Properties predicted by machine learning for materials that may not exist

formula  space group  system  theory  electron work function [eV]
In$_{2}$MnYGe$_{2}$  Pmmn  (0 2 1) slab  ML-r²SCAN  4.06
Pd$_{2}$Si  Pnma  (2 1 0) slab  ML-r²SCAN  4.93
Pb$_{2}$PdK$_{6}$  R$\bar{3}$m  (10$\bar{1}$4) slab  ML-r²SCAN  2.04
Al$_{2}$Zn$_{7}$  P$\bar{3}$1m  (10$\bar{1}$1) slab  ML-DFT-LDA  4.41